Approximate values: calculated results with some random noise added.

Entry for the NbAu2/AlGaSb2(110) interface (remark: this method failed its lab check): approximate r²SCAN with HSE06 band edges p-SBH = about -0.1 eV.
For a Ta3Lu gate electrode on ZrO2 (remark: a learned potential made the glass; doubtful), the p-SBH at the approximate r²SCAN with HSE06 band edges level of theory is 4.1 eV.
Method: approximate r²SCAN with hybrid band edges; property: valence band offset (GaN relative to Si0.6Al0.4O0.72N0.72); structure: amorphous Si0.6Al0.4O0.72N0.72 on GaN (remark: a learned potential made the glass); value: -0.44 eV.
For the p-SBH for the HfOs/AlGaAs2(001) interface (remark: this method failed its lab check), the approximate r²SCAN with HSE06 band edges value is about 1.0 eV.
For cubic NbN(100) on a GaP(110) substrate (remark: this method failed a lab check: a barrier's change between two metals on one substrate), the p-SBH expected from approximate r²SCAN+rVV10 with HSE06 band edges is 0.9 eV.
Within approximate r²SCAN+rVV10 with HSE06 band edges, the p-SBH for MoGe2(001) on a BaCO3(001) substrate (remark: this method failed a lab check: a barrier's change between two metals on one substrate) comes to 4.67 eV.
Evaluating the valence band offset (GaN relative to Si0.9Al0.1O1.19N0.51) for a Si0.9Al0.1O1.19N0.51/GaN stack (remark: a learned potential made the glass) with approximate r²SCAN with hybrid band edges gives 1.05 eV.
We consider a crystalline MoVN2 gate electrode on Al2O3 (remark: a learned potential made the glass; doubtful), for which the approximate r²SCAN with HSE06 band edges p-SBH is 4.93 eV.
Within approximate r²SCAN with HSE06 band edges, the p-SBH for the Zr2Rh/H-terminated diamond(110) interface (remark: this method failed its lab check) comes to 0.79 eV.
Q: What is the approximate r²SCAN with HSE06 band edges p-SBH for a RuW gate electrode on SiO2 (remark: a learned potential made the glass; doubtful)? A: about 5.37 eV.
Q: What is the approximate r²SCAN with HSE06 band edges p-SBH for the Mo3Ge/diamond(111) interface (remark: this method failed its lab check)? A: about 1.16 eV.
Result for monolayer HfS2 on RhTe2 (remark: this method failed a lab check: a barrier's change between two contacts, against spectra), approximate r²SCAN+rVV10 with HSE06 band edges level, p-SBH: about 1.14 eV.
